- SrIrO3 (space group P6_3mc, No. 186): ML-r2SCAN wavelength (dip in reflectance) 595 nm
- K2RbScF6 (space group P63): ML-r2SCAN shifted to the HSE06 gap onset of direct absorption at 1 per μm 9.03 eV
- TaNbAl2 (space group P4/mmm, No. 123): ML-r2SCAN interband ε2 (1 eV) 42.7
- Cr15Ta16O84(SO4) (space group R3m): ML-r2SCAN+rVV10 shifted to the HSE06 gap onset of direct absorption at 1 per μm 3.35 eV
- Nb5MoZn2 (space group P-3m1, No. 164): ML-r2SCAN daylight through a 10 nm film 15.5 %
- amorphous In36S32Mo32 oxide: ML-r2SCAN with HSE06's shift (remark: a learned potential made the glass; this method failed a lab check) refractive index at 633 nm 1.816
- Hg4B6O12S (space group I-43m): ML-r2SCAN hole density of states mass 13.8 m_e
- Y3PO7 (space group Cmcm, No. 63): ML-r2SCAN shifted to the HSE06 gap birefringence at long wavelengths 0.0194